Surrogate-model predictions

At the surrogate HSE06 level, substitutional Si on the O sublattice next to a Sr_Al substitution in alpha-Al2O3 (remark: shallow levels aren't counted) shows a +1/-1 level relative to the VBM of 3.89 eV.

According to surrogate HSE06, the Zn_Sn-Zr_Sn complex in rutile SnO2 (P42/mnm) (remark: shallow levels aren't counted) has a transition level above valence band (0/-1) of 1 eV.

According to ML-predicted HSE06, substitutional Te on the O site and F occupying one O site on neighbouring sites in B4 ZnO (remark: shallow levels aren't counted) has a transition level above valence band (+2/+1) of 0.09 eV.

At the ML-estimated HSE06 level, a nearest-neighbor pair of Mn at a Ti site and Al in place of one Sr atom in tetragonal SrTiO3 (remark: shallow levels aren't counted) shows a transition level above valence band (+1/0) of 1.56 eV.

According to ML-estimated HSE06, the F_O-Re_Zr pair in Hf0.5Zr0.5O2 in hafnia's polar orthorhombic form, with Hf and Zr in alternate (001) planes (remark: shallow levels aren't counted) has a thermodynamic +1/0 level above the valence band of 4.36 eV.

At the ML-estimated HSE06 level, one B atom in place of a host Si atom paired with N at an interstitial site at nearest-neighbour distance in 4H-SiC (remark: shallow levels aren't counted) shows a transition level above valence band (-1/-2) of 2.83 eV.

According to ML-estimated HSE06, a Be atom occupying a Zr site next to C at an O site in ZrSiO4 (I41/amd) (remark: shallow levels aren't counted) has a -3/-4 ionization level above the VBM of 4.74 eV.

At the ML-predicted HSE06 level, the 1NN complex of Au occupying one Ge site with N at an interstitial site in diamond-cubic Ge (Fd-3m) (remark: shallow levels aren't counted) shows a transition level above valence band (0/-1) of 0.31 eV.

At the surrogate HSE06 level, As on Hf's site next to W on Hf's site in baddeleyite-type HfO2 (remark: shallow levels aren't counted) shows a +3/+2 level relative to the VBM of 2.77 eV.

At the ML-predicted HSE06 level, the nearest-neighbour pair of Be at a site normally held by Si and Sc at a site normally held by Si in hafnon (HfSiO4) (remark: shallow levels aren't counted) shows a ε(+2/+1) referenced to the valence band edge of 0.15 eV.

According to ML-predicted HSE06, Ag substituting for Si as a nearest neighbour of the O-on-Si substitution in Si-I (remark: shallow levels aren't counted) has a ε(+1/0) above the valence band maximum of 0.34 eV.

According to estimated HSE06, Mn occupying one Al site directly beside Ta substituting for Al in 2H-AlN (remark: shallow levels aren't counted) has a thermodynamic charge transition level (0/-1) from the valence band of 4.9 eV.